ML-r2SCAN+rVV10 predicts that LaSc (space group #123) has a formation energy from the elements of 0.09 eV/atom.

ML-DFT-r2SCAN gives BeBr6Pd (space group #2) a bulk modulus B of 10.0 GPa.

ML-DFT-HSE06 predicts that C8DyEu7O24 (space group #62) has an optical dielectric constant of 3.10.

ML-DFT-r2SCAN predicts that HfNi2Si2 on InP(110) has an interface energy of 0.99 J/m^2.

ML-r2SCAN+rVV10 predicts that the V2AlC(0001) (P63/mmc)/CuF2(110) (Fm-3m) interface, fit 3 (remark: this method failed a lab check) has an ideal work of separation of 3.67 J/m^2.

ML-r2SCAN+rVV10 with HSE06 band edges gives a GeAsSe(001) (Pnna)/Mg3NF3(100) (Pm-3m) junction a band offset VBM(film) − VBM(substrate) of 0.04 eV.

ML-r2SCAN+rVV10 gives Sr3Te4Y (space group #65) a predicted band gap of 0.00 eV.

ML-DFT-r2SCAN gives a (001) slab of Gd5O13Ti5 (space group #2) a surface formation energy of 1.25 J/m^2.

ML-DFT-r2SCAN gives Ti7V(CO3)16 (space group P-1) a shear modulus of elasticity of 29.6 GPa.

ML-DFT-r2SCAN gives In7MgO24Y8 (space group #221) a formation energy from the elements of -2.77 eV/atom.

an ML model of an optimally tuned hybrid with spin-orbit coupling predicts that LuNaTe2 (space group #166) has a predicted band gap of 2.14 eV.

ML-DD-RSH-CAM predicts that a rubidium-on-calcium substitution (Rb_Ca) in CaF2 (space group #62) (remark: further charges may be stable) has an acceptor ionization energy (0/−1) of 3.49 eV.

ML-HSE06+SOC predicts that the junction between In0.0625Ga0.9375As0.625Sb0.375 and Cd0.5625Mg0.4375S0.9375Te0.0625, coherently strained to (110)-oriented InP (remark: this method failed a lab check) has a band offset CBM(second layer) − CBM(first layer) of 0.07 eV.

ML-r2SCAN with HSE06 band edges gives CdS(0001) with an Y2In overlayer (remark: this method failed a lab check) a Schottky barrier Φn of -0.40 eV.

ML-DFT-PBEsol gives PtAuBi6 (space group P1) a bulk modulus B of 63 GPa.

ML-r2SCAN+rVV10 predicts that KNbTe3 (space group P63/mmc) has a bulk modulus B of 26.3 GPa.

an ML model of a dielectric-dependent hybrid+SOC predicts that the junction between β-(AlxGa1−x)2O3 (x = 0.375) and β-(AlxIn1−x)2O3 (x = 0.75), coherently strained to (010)-oriented β-Al0.75Ga1.25O3 (remark: this method failed a lab check) has a band offset VBM(first layer) − VBM(second layer) of 0.24 eV.

ML-DFT-r2SCAN predicts that a neutral lithium-site vacancy (v_Li) in LiMoO6V (space group #146) (μ_Li at the Li-rich limit) has an energy of formation of 5.53 eV.

ML-r2SCAN with HSE06 band edges predicts that InGaAs2(001) with an YZn12 overlayer (remark: this method failed a lab check) has a Schottky barrier Φn of -0.19 eV.

ML-r2SCAN on a learned potential's paths gives migration of the gallium vacancy in Ga8N7P (space group #216) (ion charge: 3, path: the easiest) a diffusion energy barrier of 2.35 eV.

ML-DFT-r2SCAN predicts that crystalline Mo3TaC4 on amorphous HfO2 (remark: a learned potential made the glass; this method failed a lab check) has an effective work function of 4.26 eV.

an ML model of a dielectric-dependent hybrid+SOC predicts that the junction between β-Al0.75In0.5Ga0.75O3 and β-AlxIn1−xGaO3 (x = 0.75), coherently strained to (−201)-oriented β-AlGaO3 (remark: this method failed a lab check) has a band offset CBM(second layer) − CBM(first layer) of 0.39 eV.

ML-r2SCAN with HSE06 band edges gives a chlorine-on-oxygen substitution (Cl_O) in Ag2F2O6Se2Zr (space group #64) (remark: further charges may be stable) a (+1/0) CTL above the VBM of 1.47 eV.

ML-DFT-r2SCAN gives F5LuZn (space group #14) an effective mass of holes of 5.8 mₑ.